Estimated by a model fitted to DFT

1. FeNi(001) [P4/mmm]/MgTi2O5(110) [Cmcm] interface: estimated r2SCAN+rVV10 (remark: this method failed a lab check: work of separation) work of separation W_sep 1.49 J m-2
2. YMg(110) [Pm-3m]/BaCu2Se2(001) [Pnma] interface: estimated r2SCAN+rVV10 (remark: this method failed a lab check: work of separation) work of separation W_sep 2.51 J m-2
3. I4/m Ta4N5(001) on F-43m BAs(100): estimated r2SCAN+rVV10 (remark: this method failed a lab check: work of separation) work of separation W_sep 2.47 J m-2
4. MoB2(01−12)/Ni(111) interface: estimated r2SCAN+rVV10 (remark: this method has passed no lab check, and failed one on pairs that react) work of separation W_sep 3.88 J m-2
5. LaOS(201) [Cmce]/SiC(110) [F-43m] interface: estimated r2SCAN+rVV10 work of separation W_sep 1.7 J m-2
6. LiCl(110)/CuPd(110) interface: estimated r2SCAN+rVV10 (remark: this method failed a lab check: a work of adhesion's change between two substrates) work of separation W_sep 0.67 J m-2
7. R-3c LaAlO3(11-20) on F-43m YNiSb(110): estimated r2SCAN+rVV10 work of separation W_sep 1.27 J m-2
8. Y2BiO2(101) [I4/mmm]/TmMg(100) [Pm-3m] interface: estimated r2SCAN+rVV10 work of separation W_sep 2.22 J m-2
9. Sc5Ge3(0001) [P63/mcm]/PtTe(0001) [R-3m] interface: estimated r2SCAN+rVV10 work of separation W_sep 1.84 J m-2
10. Hf3Te2(001) [I4/mmm]/SrSb2O6(10-12) [P-31m] interface: estimated r2SCAN+rVV10 (remark: this method failed a lab check: work of separation) work of separation W_sep 0.52 J m-2
11. TiAl(110) [P4/mmm]/CoSn(10-10) [P6/mmm] interface: estimated r2SCAN+rVV10 work of separation W_sep 3.11 J m-2
12. ScPd3(100) [Pm-3m]/Ti2AlC(0001) [P63/mmc] interface: estimated r2SCAN+rVV10 work of separation W_sep 4.52 J m-2